Machine-learning estimates (not simulated directly)

ML-r2SCAN predicts that a dilute Y impurity in tetragonal indium (I4_1/amd) has a solution energy relative to the elemental solute of -1.39 eV.
ML-r2SCAN gives a dilute Sr impurity in cubic aluminum (Fd-3m) a solution energy relative to the elemental solute of 1.79 eV.
ML-r2SCAN gives a dilute La impurity in cubic manganese (I-43m) a solution energy relative to the elemental solute of 1.44 eV.
ML-r2SCAN gives a dilute Ca solute in Ag (Fm-3m) a solution energy relative to the elemental solute of -0.38 eV.